Predictions of a model fitted to DFT for materials that may not exist (not first-principles results)

Task: estimate the ML-r2SCAN with HSE06 band edges result for the interface between YSi and O-terminated diamond(001) (remark: this method failed a lab check).
Answer: n-type Schottky barrier height 3.53 eV

Q: What does ML-r2SCAN with HSE06 band edges give for the interface between TiPdGe and InP(001) (remark: this method failed a lab check)?
A: The n-type Schottky barrier height is 0.34 eV.

Task: estimate the ML-r2SCAN with HSE06 band edges result for the interface between YZn$_{12}$ and 4H-SiC(000-1) (remark: this method failed a lab check).
Answer: n-type Schottky barrier height 2.61 eV

Task: estimate the ML-r2SCAN with HSE06 band edges result for Ti3Cu4 on ZnS(110) (remark: this method failed a lab check).
Answer: n-type Schottky barrier height 1.07 eV

Q: What does ML-r2SCAN with HSE06 band edges give for the interface between NiSb$_{2}$ and O-terminated diamond(110) (remark: this method failed a lab check)?
A: The n-type Schottky barrier height is 3.72 eV.

Task: estimate the ML-r2SCAN with HSE06 band edges result for the interface between Mg$_{2}$Au and InGaAs$_{2}$(001) (remark: this method failed a lab check).
Answer: n-type Schottky barrier height -0.19 eV

Task: estimate the ML-r2SCAN with HSE06 band edges result for the interface between ZrCr$_{2}$ and AlN(10-10) (remark: this method failed a lab check).
Answer: n-type Schottky barrier height 2.54 eV

Q: What does ML-r2SCAN with HSE06 band edges give for the interface between Nb$_{3}$Au$_{2}$ and ZnSe(001) (remark: this method failed a lab check)?
A: The n-type Schottky barrier height is 1.14 eV.